Estimated by a model fitted to DFT

With surrogate r²SCAN+rVV10, we obtain for MoP(0001)/Rh(111) a work of separation of 5.6 J/m².

Calculations on Pm-3m ScPt3(100) on Fd-3m Ti2C(100) with surrogate r²SCAN+rVV10 yield a work of separation of 4.2 J/m².

With surrogate r²SCAN+rVV10, we obtain for R3m NiS(11-20) on Pm-3m BaMoO3(110) a work of separation of 1.4 J/m².

Calculations on P-3m1 SiTe2(01-11) on R-3m RbLaO2(10-14) with surrogate r²SCAN+rVV10 (remark: this method failed a lab check: work of separation) yield a work of separation of 0.5 J/m².